Estimated by a model fitted to DFT

| compound | system | theory | result |
|---|---|---|---|
| corundum (Al2O3) | In substituting for Al next to an In atom occupying an Al site | estimated HSE06 | energy gain upon In_Al(0) + In_Al(+1) → In_Al–In_Al(+1) 0.12 eV |
| monoclinic HfO2 | single Mo atom replacing Hf paired with substitutional Lu on the Hf site at nearest-neighbour distance | ML-predicted HSE06 | binding energy, neutral complex from neutral partners 3.05 eV |
| monoclinic ZrO2 | fluorine at an oxygen site next to a silicon atom occupying an oxygen site | ML-estimated HSE06 | binding energy for E_F pinned at the conduction band's bottom 0.58 eV |
| 4H-SiC | In substituting for Si and N at an interstitial site on neighbouring sites | ML-estimated HSE06 | binding energy (positive if they attract) (In_Si(-1) + N_i(-1) → In_Si–N_i(-2)) -0.5 eV |